Rough figures, taken from calculations and perturbed at random

GeO2, Ru_int in the +1 charge state, α-quartz, unpaired electrons: 3 | approximate HSE06 | long-range migration barrier (along [0 0 1]): 0.8 eV
wurtzite GaN, nearest-neighbour pair of the N vacancy and substitutional S on the N site | approximate HSE06 | binding energy (positive if they attract) (S_N(+1) + v_N(0) → S_N–v_N(+1)): 0.19 eV
w-AlN, Zr_Al-H_i complex | approximate HSE06 | energy released by the reaction Zr_Al(0) + H_i(-1) → Zr_Al–H_i(-1): 1.07 eV
bixbyite In2O3, nitrogen substituting for oxygen paired with tungsten in place of one indium atom | approximate HSE06 | +4/+2 transition level relative to the CBM (downward): 1.86 eV